Neural-network predictions (not simulated directly).

Sc2CrMg3 (P63/mmc, #194)
functional: ML-r2SCAN meta-GGA
absorptive part of the interband relative permittivity at 1 eV: 35.1

Ca2ZrSc9 (P4/mmm, #123)
functional: ML-r2SCAN meta-GGA
absorptive part of the interband relative permittivity at 1 eV: 35.5